Within ML-r2SCAN with hybrid band edges, the MoSe₂ monolayer–amorphous TiO₁.₇₁N₀.₁₉ interface (remark: a learned potential made the glass; this method failed a lab check) is found to have a conduction-band offset ΔEc (Ti₁O₁.₇₁N₀.₁₉ minus MoSe₂) of -0.06 eV.
amorphous As₁₃Te₅₅Se₃₂ was studied in ML-r2SCAN+D3 (remark: a learned potential made the glass), where its predicted band gap excluding tail states equals 1.04 eV.
Hf2Al4C5 in R-3m was studied in ML-r2SCAN, quasi-harmonic to first order, where its r2SCAN-calculated average linear thermal expansivity at T = 300 K equals 5.8 ×10⁻⁶ K⁻¹.
Cl₆Cs₂MnRb in I4/mmm, No. 139 was studied in ML-r2SCAN+U, where its shear modulus equals 8.5 GPa.
I41/amd Sn(101) on Fd-3m NdMg2(111) was studied in ML-r2SCAN+rVV10 (remark: this method failed a lab check), where its W_sep equals 2.15 J m-2.
Within ML-r2SCAN meta-GGA, AgZn₁₄Zr in Amm2, No. 38 is found to have a predicted VBM–CBM gap of 0.00 eV.
Within ML-r2SCAN meta-GGA, Sc₄Ta in R3̄m, No. 166 is found to have a predicted VBM–CBM gap of 0.00 eV.
CeRb₂ScSe₄ in P2/m, No. 10 was studied in ML-r2SCAN+rVV10, where its electron effective mass equals 0.97 mₑ.
Within ML-r2SCAN+rVV10, AlGaMgSe₂Te₂ in C2, No. 5 is found to have an electron effective mass of 0.37 mₑ.
Within ML-r2SCAN+rVV10, the (0001) CTeY₂ surface in R3̄m, No. 166 is found to have an E_vac − EF of 5.19 eV.
Within ML-r2SCAN+rVV10, the WSe₂ monolayer/WSi₂(110) interface is found to have an unrelaxed work of separation W_sep of 0.67 J m-2.
an AlGaN (Al content 18.75%)/MgZnO (Mg content 12.5%) heterostructure, coherently strained to (0001)-oriented GaN was studied in ML-HSE06 + spin-orbit coupling (remark: this method failed a lab check), where its conduction-band offset (Mg₀.₁₂₅Zn₀.₈₇₅O minus Al₀.₁₈₇₅Ga₀.₈₁₂₅N) equals -0.43 eV.
A Pt substitutional on As in As₂GeSn in I4̄2d, No. 122 was studied in an ML model of the study of a defect (r2SCAN+rVV10, against HSE06's band edges) (remark: further charges may be stable), where its ΔEf of the defect at midgap under optimal growth conditions for its formation equals 1.87 eV.
Within ML-r2SCAN+rVV10 with HSE06 band edges, a Zn vacancy in CdTe₂Zn in Pna2₁, No. 33 (remark: further charges may be stable) is found to have a (0/-1) charge transition level above the VBM of 0.30 eV.
Cs3Mg2Np2PaRe4N14 in Cmcm was studied in ML-r2SCAN meta-GGA, where its mh* equals 5.7 mₑ.
O₈V₃W in Cm, No. 8 was studied in ML-r2SCAN meta-GGA, where its incompressibility equals 172 GPa.
Within ML-r2SCAN meta-GGA, HLuSe in P6̄m2, No. 187 is found to have a mh* of 0.253 mₑ.
Within ML-r2SCAN meta-GGA, a ScIr/4H-SiC(0001) stack is found to have an interfacial energy per unit area (γ_int) of 1.71 J m-2.
Dilute-limit Ti incorporation in scandium in P6₃/mmc, No. 194 was studied in ML-r2SCAN meta-GGA, where its enthalpy of dissolution of the solute from its elemental form equals 0.48 eV.
Within ML-r2SCAN meta-GGA, Sr9Np6Ir8O28 in P-3m1 (at 300 K) is found to have a phonon thermal conductivity of the isotopically pure crystal of 3.09 W/mK.
Within ML-r2SCAN+rVV10, the (310) In₄PdRu₃ surface in Im3̄m, No. 229 is found to have a surface energy per unit area of 1.92 J m-2.
Within ML-r2SCAN meta-GGA, GdB2 on 4H-SiC(0001) is found to have an interfacial energy per unit area (γ_int) of 1.51 J m-2.
C₅H₁₀ErNO₈ in P2₁, No. 4 was studied in ML-r2SCANh, where its high-frequency relative permittivity equals 2.45.
Ir2TiGe in I4/mmm was studied in ML-r2SCAN meta-GGA, where its intraband plasma frequency equals 3.10 eV.